Estimated by a model fitted to DFT

- Pm-3m HoMg(100) on Fm-3m La(100): ML-r²SCAN+rVV10 work of separation 1.93 J/m²
- Fm-3m TaN(100) on P-3m1 CaCd2P2(0001): ML-r²SCAN+rVV10 (remark: this method failed a lab check: work of separation) work of separation 0.97 J/m²
- P63/mmc SrIn2P2(0001) on F-43m BN(110): ML-r²SCAN+rVV10 work of separation 0.96 J/m²
- P-3m1 Ni2In3(01-11) on P42/ncm AuI(001): ML-r²SCAN+rVV10 (remark: this method failed a lab check: work of separation) work of separation 0.4 J/m²
- hexagonal NiAs(101̄0)/cubic GaSb(110) interface: ML-r²SCAN+rVV10 (remark: this method failed a lab check: work of separation) work of separation 0.84 J/m²
- tetragonal Ir₃Si(101)/cubic Co₂FeAl(111) interface: ML-r²SCAN+rVV10 work of separation 4.17 J/m²
- cubic Po(100)/cubic Co₂MnSn(100) interface: ML-r²SCAN+rVV10 work of separation 2.25 J/m²
- cubic GaAs(100)/cubic MgSe(100) interface: ML-r²SCAN+rVV10 work of separation 0.84 J/m²